Within ML-r2SCAN on a learned potential's paths, lithium vacancy diffusion in hexagonal Li2V (space group P63/mmc) (path: the easiest) is found to have a diffusion energy barrier of 0.2 eV.
monoclinic CoSi2Sn(10-1) (space group P21/c) was studied in ML-DFT-r2SCAN, where its surface formation energy equals 0.9 J/m^2.
Within ML-DD-r2SCANH with spin-orbit coupling, rhombohedral lithium metaniobate (space group R-3) is found to have a predicted E_gap of 6.5 eV.
hexagonal CrHfP(10-10) (space group P-62m) was studied in ML-r2SCAN+rVV10, where its surface formation energy equals 2.6 J/m^2.
Within ML-r2SCAN+rVV10, MnAs2Te4 in bilayer form (remark: this method failed a lab check) is found to have a work of separation of 0.33 J/m^2.
Within ML-r2SCAN with HSE06 band edges, F on S's site in PtS2 (space group Pnma) (remark: further charges may be stable) is found to have an acceptor ionization energy (-/0) of 1.2 eV.
Interstitial H in YWN3 (space group C2/c) was studied in ML-DD-RSH-CAM (remark: further charges may be stable), where its acceptor ionization energy (-/0) equals 3.3 eV.
the β-Al0.25In0.5Ga1.25O3/β-In0.5Al1.5O3 interface on a (001) β-Ga2O3 substrate was studied in an ML model of a dielectric-dependent hybrid+SOC (remark: this method failed a lab check), where its conduction band offset (β-Al1.5In0.5O3 relative to β-Al0.25In0.5Ga1.25O3) equals 1.0 eV.